Estimates, from a fitted model

For each compound: ML-estimated relative permittivity; ML-estimated volume per atom [Å³/atom]; ML-estimated bulk modulus [gigapascals]; ML-estimated melting point [kelvin]
Ba2B5H3O11: 7.5, 10.66, 47.0, 1014
Bi2Ta2CaS9: 48, 22.6, 43.0, 1308
Nb3Ti3Sc2Gd3O21: 28, 12.04, 161, 1964
Cd0.1Zn0.9Sb: 25, 25.1, 53, 833
Ca4ErAl3O10: 12, 12.98, 122, 2004
NiWS3.92Pt0.08: 16, 17.80, 53, 1196
CoLi3Rb2O4: 9, 14.14, 51, 1177
HgSe2: 27, 25.3, 46.7, 787
VMgNaO4: 8, 11.96, 83, 1387
AgK7S4O16: 6.1, 16.11, 32.6, 913
WSe2O9: 11, 14.32, 27.3, 603
HfCr2O8: 11, 14.11, 60, 1210
ReMg6Gd2P6O26: 7.5, 11.87, 111, 1524
CsSiPO5: 6.2, 15.34, 51, 1291
Ho2MgO4: 15, 13.07, 140, 2353
Y0.3VBi0.7O4: 31, 13.64, 93, 1341
PbSn0.46Ti0.54O3: 782, 13.11, 110, 1496
Sr4PrB3S10: 11, 23.0, 41.6, 1355
GaCa4N3O: 14, 15.24, 99, 1728
Na2Yb2Rh2WO10: 16, 11.60, 142, 1752
CoAl3Ge3Te3O20: 10, 11.24, 128, 1433
Ba4SnO6: 19, 17.97, 83, 1933
I2O7: 7.6, 14.39, 28.2, 465
CoSb2S4: 31, 21.7, 32.1, 875